Estimates for ideal, clean interfaces

I4/mcm Cr5B3(101) on Cmcm YGe(001) | ML-estimated r2SCAN+rVV10 | W_sep 3.04 J m⁻²
AlGaAs2(001) [zincblende (100)] deposited on InP(100) | ML-estimated r2SCAN+rVV10 | W_sep 1.8 J m⁻²
Mo3B2(110) deposited on Cs2GeF6(110) | ML-estimated r2SCAN+rVV10 (remark: this method failed a lab check: work of separation) | W_sep 0.75 J m⁻²
P63/mmc Ti2AlC(0001) on Cmcm ZrGe2(010) | ML-estimated r2SCAN+rVV10 | W_sep 4.92 J m⁻²
InBi(102) deposited on ScAl3(111) | ML-estimated r2SCAN+rVV10 | W_sep 1.05 J m⁻²
Ta2Se3(10-1) deposited on W5Si3(100) | ML-estimated r2SCAN+rVV10 | W_sep 1.39 J m⁻²
Pt2B(0001) deposited on Na3Sb(0001) | ML-estimated r2SCAN+rVV10 (remark: this method failed a lab check: work of separation) | W_sep 1.61 J m⁻²
Cu15Si4(110) deposited on RbBr(110) | ML-estimated r2SCAN+rVV10 (remark: this method failed a lab check: work of separation) | W_sep 0.62 J m⁻²
I41/amd WB(001) on I4/mcm KInTe2(211) | ML-estimated r2SCAN+rVV10 (remark: this method failed a lab check: work of separation) | W_sep 0.95 J m⁻²
TaSi2(0001) deposited on hexagonal NbN(10-10) | ML-estimated r2SCAN+rVV10 | W_sep 2.84 J m⁻²
Lu(10-11) deposited on CaCrO4(100) | ML-estimated r2SCAN+rVV10 (remark: this method failed a lab check: work of separation) | W_sep 3.84 J m⁻²
RhSi(110) deposited on trigonal Si3N4(10-10) | ML-estimated r2SCAN+rVV10 (remark: this method failed a lab check: work of separation) | W_sep 1.96 J m⁻²
AgMg(110) in contact with C(0001) (graphite type) | ML-estimated r2SCAN+rVV10 (remark: this method failed its lab check) | W_sep 0.36 J m⁻²
Hf5Si3(10-10) deposited on CoPt(101) | ML-estimated r2SCAN+rVV10 | W_sep 4.52 J m⁻²
Sr(111) in contact with Re-terminated rhenium diboride-structured ReB2(0001) | ML-estimated r2SCAN+rVV10 (remark: this method has passed no lab check, and failed one on pairs that react) | W_sep 2.03 J m⁻²
Be(0001) on Ta2O5(100) (B-type pentoxide structure) | ML-estimated r2SCAN+rVV10 (remark: this method failed a lab check: a work of adhesion's change between two substrates) | W_sep 0.81 J m⁻²
Na2Se(110) deposited on Te3SeO8(001) | ML-estimated r2SCAN+rVV10 | W_sep 0.43 J m⁻²
R-3m NaN3(01-12) on P-4m2 Si3Ge(210) [diamond structure (310)] | ML-estimated r2SCAN+rVV10 | W_sep 0.74 J m⁻²
Sc5Ge3(10-11) deposited on Ni2Ge(101) | ML-estimated r2SCAN+rVV10 | W_sep 2.92 J m⁻²
Im-3m Nb(100) on R32 Ni3Se2(01-12) | ML-estimated r2SCAN+rVV10 | W_sep 3.72 J m⁻²
ZrTe5(021) deposited on BaSb2O6(10-11) | ML-estimated r2SCAN+rVV10 (remark: this method failed a lab check: work of separation) | W_sep 0.22 J m⁻²
YSb(100) deposited on AgScO2(01-12) | ML-estimated r2SCAN+rVV10 (remark: this method failed a lab check: work of separation) | W_sep 1.15 J m⁻²
Cmcm YSi(111) on Cm InGa3N4(010) [wurtzite (11-20)] | ML-estimated r2SCAN+rVV10 (remark: this method failed a lab check: work of separation) | W_sep 1.88 J m⁻²
P21/c MoO2(010) on Pm-3n V3Si(100) | ML-estimated r2SCAN+rVV10 | W_sep 3.08 J m⁻²
TiSi2(010) [Cmcm] deposited on Hf3Si2(100) | ML-estimated r2SCAN+rVV10 | W_sep 4.26 J m⁻²
P-3m1 PtTe2(0001) on P21/c Co2Al9(011) | ML-estimated r2SCAN+rVV10 | W_sep 1.02 J m⁻²
MgSiN2(100) deposited on SiO2(001) [I-42d] | ML-estimated r2SCAN+rVV10 | W_sep 2.47 J m⁻²
LaZn5(11-21) deposited on TaB(010) | ML-estimated r2SCAN+rVV10 | W_sep 3.58 J m⁻²
I41md NbAs(101) on P63mc CdS(10-10) | ML-estimated r2SCAN+rVV10 (remark: this method failed a lab check: work of separation) | W_sep 1.19 J m⁻²
Fe2B(101) deposited on SrTl(100) | ML-estimated r2SCAN+rVV10 | W_sep 2.27 J m⁻²
Pb2ZrTiO6(110) [perovskite (100)] deposited on Rb2Se(110) | ML-estimated r2SCAN+rVV10 | W_sep 0.85 J m⁻²
LaPt2(111) deposited on Si2N2O(100) | ML-estimated r2SCAN+rVV10 (remark: this method failed a lab check: work of separation) | W_sep 3.97 J m⁻²